Estimated by a model fitted to DFT

ML-r²SCAN+rVV10 predicts that CrB(010) (Cmcm)/Ta$_2$N(0001) (P$\bar{3}$1m) has a work of separation of 5.81 J/m².
ML-r²SCAN+rVV10 gives Pm-3m ZrIr3(111) on R-3 ZnPtF6(01-12) (remark: this method failed a lab check: work of separation) a work of separation of 1.47 J/m².
ML-r²SCAN+rVV10 predicts that Fd-3m C(110) on I-42d AgInSe2(110) has a work of separation of 1.54 J/m².
ML-r²SCAN+rVV10 gives Pnma ZrGe(110) on Pm-3m LaCd(110) a work of separation of 2.19 J/m².
ML-r²SCAN+rVV10 predicts that W(111) (Im$\bar{3}$m)/MnAs(10$\bar{1}$1) (P6$_3$/mmc) has a work of separation of 3.46 J/m².
ML-r²SCAN+rVV10 predicts that TbMg(110) (Pm$\bar{3}$m)/YPt$_3$(100) (Pm$\bar{3}$m) has a work of separation of 4.14 J/m².
ML-r²SCAN+rVV10 gives Fd-3m Si(110) on P4mm BaTiO3(100) a work of separation of 1.48 J/m².
ML-r²SCAN+rVV10 gives Li(110) on V-ended VB2(0001) (aluminium diboride structure) (remark: this method has passed no lab check, and failed one on pairs that react) a work of separation of 2.13 J/m².
ML-r²SCAN+rVV10 predicts that Nb$_2$GaC(10$\bar{1}$0) (P6$_3$/mmc)/K$_2$PtS$_2$(011) (Immm) (remark: this method failed a lab check: work of separation) has a work of separation of 0.61 J/m².
ML-r²SCAN+rVV10 predicts that Cu$_2$HgGeS$_4$(001) (I$\bar{4}$2m)/Cu$_3$NbSe$_4$(100) (P$\bar{4}$3m) has a work of separation of 0.73 J/m².
ML-r²SCAN+rVV10 gives Fm-3m Pb(100) on Fm-3m TbAs(100) a work of separation of 0.8 J/m².
ML-r²SCAN+rVV10 gives Hf$_5$Si$_3$(10$\bar{1}$1) (P6$_3$/mcm)/RbYS$_2$(10$\bar{1}$4) (R$\bar{3}$m) (remark: this method failed a lab check: work of separation) a work of separation of 1.22 J/m².
ML-r²SCAN+rVV10 predicts that rhombohedral BaSnF6(10-10)/rhombohedral IrF3(10-14) has a work of separation of 1.09 J/m².
ML-r²SCAN+rVV10 gives HoTl(110) (Pm$\bar{3}$m)/RbSmO$_2$(0001) (R$\bar{3}$m) (remark: this method failed a lab check: work of separation) a work of separation of 0.39 J/m².
ML-r²SCAN+rVV10 gives P63mc ZnO(0001)B on P63/mmc K3P(10-10) a work of separation of 1.51 J/m².
ML-r²SCAN+rVV10 predicts that Pnma Ni2Ge(001) on I4/mcm Hf2Ge(211) has a work of separation of 3.87 J/m².